- amorphous Zn$_{0.36}$Si$_{0.26}$Sn$_{0.21}$In$_{0.17}$O$_{1.55}$: ML-r2SCAN+rVV10 (remark: a learned potential made the glass) mass per unit volume 5.17 g/cm³
- In0.25Ga0.75As0.3125Sb0.6875/AlAs0.375Sb0.625 on GaSb(001): ML-HSE06 with spin–orbit coupling (remark: this method failed a lab check) valence band lineup (first layer measured from the second layer) 0.44 eV